* Os₃ThCsS₂F₁₉ (P1, #1), fluorine diffusing interstitially, ion charge: -1, path: the easiest: ML-HSE06 on a learned potential's paths migration barrier 0.41 eV
* AuMgBa (Pnma, #62), migration of the gold vacancy, path: the easiest: ML-r2SCAN on a learned potential's paths migration barrier 1.55 eV